# Predictions of a model fitted to DFT for possibly hypothetical materials (not simulated directly)

formula	method	remark	Young's modulus (Y) [GPa]
a-Zr4Co	ML-r2SCAN	a learned potential made the glass; the modulus is about 15% above a fully relaxed glass's	68
glassy SiC0.452N0.161 (mass density 2.505 g cm⁻³)	ML-r²SCAN+rVV10	a learned potential made the glass	176